At the ML-r²SCAN level, tetragonal Ge$_{2}$HfSc$_{2}$ (P4/mbm) shows a plasma frequency of 2.7 eV.